La$_2$MgSn$_2$ (P4/mbm) was studied in ML-r2SCAN, where its absorption cross section per unit volume of a small sphere in water from 400 to 700 nm equals 13.9 μm²/μm³.
Within ML-r2SCAN, ordered MgAl$_{1.5}$Ga$_{0.5}$Si$_2$ (P$\bar{4}$m2) is found to have an absorption cross section per unit volume of a small sphere in water from 400 to 700 nm of 6.31 μm²/μm³.
Pt$_2$Bi (P$\bar{4}$2$_1$m) was studied in ML-r2SCAN+rVV10, where its absorption cross section per unit volume of a small sphere in water from 400 to 700 nm equals 12.5 μm²/μm³.
Within ML-r2SCAN, MgMnNiRh (C2) is found to have an absorption cross section per unit volume of a small sphere in water from 400 to 700 nm of 16.8 μm²/μm³.
Within ML-r2SCAN, Hf$_2$Ru$_2$Sn (P4/mbm) is found to have an absorption cross section per unit volume of a small sphere in water from 400 to 700 nm of 11.5 μm²/μm³.
Within ML-r2SCAN, CaMg$_4$In$_8$ (I4/mmm) is found to have an absorption cross section per unit volume of a small sphere in water from 400 to 700 nm of 7.67 μm²/μm³.
Within ML-r2SCAN, Y$_2$Ti$_4$GaGeBi$_2$Au (P$\bar{6}$m2) is found to have an absorption cross section per unit volume of a small sphere in water from 400 to 700 nm of 14.4 μm²/μm³.
Y4Ta6Ti3Ge2Pd3 (P1) was studied in ML-r2SCAN, where its absorption cross section per unit volume of a small sphere in water from 400 to 700 nm equals 14.8 μm²/μm³.
Y$_4$Co$_3$Ga (Amm2) was studied in ML-r2SCAN, where its absorption cross section per unit volume of a small sphere in water from 400 to 700 nm equals 17.8 μm²/μm³.
BaCa$_3$ScSb$_3$ (Fmm2) was studied in ML-r2SCAN, where its absorption cross section per unit volume of a small sphere in water from 400 to 700 nm equals 8.29 μm²/μm³.
IrPd$_2$Zn$_4$ (I4/mmm) was studied in ML-r2SCAN, where its absorption cross section per unit volume of a small sphere in water from 400 to 700 nm equals 20.7 μm²/μm³.
Y$_6$Zn$_{23}$As (Fm$\bar{3}$m) was studied in ML-r2SCAN, where its absorption cross section per unit volume of a small sphere in water from 400 to 700 nm equals 12.3 μm²/μm³.
Zr$_5$Sn$_3$H (P6$_3$/mcm) was studied in ML-r2SCAN, where its absorption cross section per unit volume of a small sphere in water from 400 to 700 nm equals 12.9 μm²/μm³.
ZnAuTe (C2/m) was studied in ML-r2SCAN+rVV10, where its absorption cross section per unit volume of a small sphere in water from 400 to 700 nm equals 10.5 μm²/μm³.
Within ML-r2SCAN, In4Ag16Ge4Ir7Os (P-6m2) is found to have an absorption cross section per unit volume of a small sphere in water from 400 to 700 nm of 19.2 μm²/μm³.
Within ML-r2SCAN, Zr9Ti3C11 (Cm) is found to have an absorption cross section per unit volume of a small sphere in water from 400 to 700 nm of 12.6 μm²/μm³.
Ga$_6$Cu$_{22}$Ni$_9$Pt$_{14}$ (P6$_3$/mcm) was studied in ML-r2SCAN, where its absorption cross section per unit volume of a small sphere in water from 400 to 700 nm equals 17.8 μm²/μm³.
Within ML-r2SCAN, Mg$_2$Sc$_4$Cd$_3$CoAg$_2$ (Fmmm) is found to have an absorption cross section per unit volume of a small sphere in water from 400 to 700 nm of 19.4 μm²/μm³.
Ba$_4$InLu$_3$O$_{12}$ (Im$\bar{3}$m) was studied in ML-r2SCAN, where its absorption cross section per unit volume of a small sphere in water from 400 to 700 nm equals 4.11 μm²/μm³.
Sc4SiPSe2 (P2/m) was studied in ML-r2SCAN, where its absorption cross section per unit volume of a small sphere in water from 400 to 700 nm equals 14.9 μm²/μm³.
CaPd$_2$Ni (P4/mmm) was studied in ML-r2SCAN, where its absorption cross section per unit volume of a small sphere in water from 400 to 700 nm equals 19.6 μm²/μm³.
YCu$_6$O$_8$Br (R3m) was studied in ML-r2SCAN, where its absorption cross section per unit volume of a small sphere in water from 400 to 700 nm equals 15.7 μm²/μm³.
Within ML-r2SCAN, Hf$_2$WLi$_6$ (P6/mmm) is found to have an absorption cross section per unit volume of a small sphere in water from 400 to 700 nm of 18.5 μm²/μm³.
Ho$_3$Zr$_2$Ag$_3$ (Immm) was studied in ML-r2SCAN, where its absorption cross section per unit volume of a small sphere in water from 400 to 700 nm equals 22.0 μm²/μm³.